Machine-learning estimates for known or invented materials

When BaS4Y2 (Cmcm, No. 63) is calculated with ML-r2SCAN+rVV10 shifted to the HSE06 gap, the optical absorption edge at 1 μm⁻¹ (direct transitions only) is 2.9 eV.
When Ba4BiO43Sc9Si12 (Cmmm, No. 65) is calculated with ML-r2SCAN shifted to the HSE06 gap+SOC, the optical absorption edge at 1 μm⁻¹ (direct transitions only) is 5.2 eV.
When Cu6GeS8W (P63mc, No. 186) is calculated with ML-r2SCAN shifted to the HSE06 gap, the optical absorption edge at 1 μm⁻¹ (direct transitions only) is 2.0 eV.
We ran ML-r2SCAN shifted to the HSE06 gap on Ba2Ge6Sb22Sr3 (P-1, No. 2) and found that its optical absorption edge at 1 μm⁻¹ (direct transitions only) is 0.9 eV.
When AuF8Fr2I (Immm, No. 71) is calculated with ML-r2SCAN shifted to the HSE06 gap, the optical absorption edge at 1 μm⁻¹ (direct transitions only) is 4.8 eV.
We ran ML-r2SCAN shifted to the HSE06 gap on BrF2Rb (R-3m, No. 166) and found that its optical absorption edge at 1 μm⁻¹ (direct transitions only) is 6.3 eV.
When LuO3RbZn (Cmcm, No. 63) is calculated with ML-r2SCAN+rVV10 shifted to the HSE06 gap, the optical absorption edge at 1 μm⁻¹ (direct transitions only) is 4.4 eV.
We ran ML-r2SCAN+U shifted to the HSE06 gap on K5O8ScSi2 (C2, No. 5) and found that its optical absorption edge at 1 μm⁻¹ (direct transitions only) is 6.1 eV.
We ran ML-r2SCAN shifted to the HSE06 gap on Ba2HO6Po (P1, No. 1) and found that its optical absorption edge at 1 μm⁻¹ (direct transitions only) is 1.9 eV.
We ran ML-r2SCAN shifted to the HSE06 gap on Li6Si2O7 (P21) and found that its optical absorption edge at 1 μm⁻¹ (direct transitions only) is 7.5 eV.
We ran ML-r2SCAN+rVV10 shifted to the HSE06 gap on AsF2Rb5S4 (Amm2, No. 38) and found that its optical absorption edge at 1 μm⁻¹ (direct transitions only) is 3.6 eV.
We ran ML-r2SCAN shifted to the HSE06 gap on Cl2O8Sm3TbTm2 (Fdd2, No. 43) and found that its optical absorption edge at 1 μm⁻¹ (direct transitions only) is 5.9 eV.